Ba3 Lu2 O9 Os1 in P3̄m1, No. 164 | ML-r2SCAN meta-GGA | compression modulus 143 GPa
Ca3 Ge1 S4 in R3m, No. 160, (101̄1) surface | ML-r2SCAN+rVV10 | specific surface energy 0.67 J m-2
amorphous As₃₄Sb₈S₅₈ (at.%) | ML-r2SCAN+D3 (remark: a learned potential made the glass) | estimated E_gap (excl. tail states) 2.00 eV
IrSi in Pm-3m, (110) surface | ML-RPBE | E_ads(N) from RPBE 0.64 eV
Ho4Si2O7S3 in I41/amd | ML-r2SCANh (remark: 4f levels left out) | estimated band gap 3.70 eV
t-ZrO₂ (101)/Ge₃N₄ (101̄0) interface | ML-r2SCAN+rVV10 (remark: this method failed a lab check) | separation work 1.66 J m-2
amorphous Hf₀.₈₈Sc₀.₁₂O₁.₃₂N₀.₄₂ | ML-r2SCAN with HSE06's shift (remark: a learned potential made the glass; this method failed a lab check) | estimated Eg (Tauc) 3.80 eV
amorphous Nb₂₁Sb₂₂Te₉Se₄₈ (at.%) | ML-r2SCAN+rVV10 (remark: a learned potential made the glass) | elastic modulus 30.1 GPa
Co1 Hf2 O14 Tb2 Te2 in P1̄, No. 2 | ML-HSE06 hybrid DFT | ion-clamped dielectric constant 3.94
Cu1 S4 Se1 in P1̄, No. 2, Si_{S} | ML-HSE06 hybrid DFT (remark: further charges may be stable) | acceptor level (0/1-) above Ev 1.24 eV
Nb₂O₅ (100) (B-type pentoxide structure)/AgMg (110) interface | ML-r2SCAN+rVV10 (remark: this method failed a lab check) | ideal work of separation (W_sep) 1.27 J m-2
B1 P1 in F4̄3m, No. 216, S_{P} | ML-HSE06 hybrid DFT (remark: further charges may be stable) | donor level (1+/0) above Ev 1.86 eV
In2 O5 Sn1 in P6₃/mmc, No. 194 | ML-HSE06 hybrid DFT | ion-clamped dielectric constant 3.80
CuCr3O8 in C2/m | ML-r2SCAN+U | effective hole mass 4.4 mₑ
Mn2 O10 S1 Te1 in Pnma, No. 62 | ML-r2SCAN meta-GGA | effective hole mass 6.1 mₑ
Ca1 La1 O6 Sr1 Y1 in Pc, No. 7, (113̄) surface | ML-r2SCAN meta-GGA | specific surface energy 0.96 J m-2